These calculated values have been blurred a little, so none is exact

At the approximate r2SCAN meta-GGA level, Y migration by the vacancy mechanism in GaP (F-43m) (zinc-blende, on Ga's site, paired with a vacancy of Ga, charge -3) shows a migration barrier (in all three dimensions) of 2.84 eV.
According to approximate HSE06 hybrid DFT, Li hopping between interstitial positions in hexagonal BN (P63/mmc) (+1 charge state) has a migration barrier (within the (0 0 1) plane) of 0.44 eV.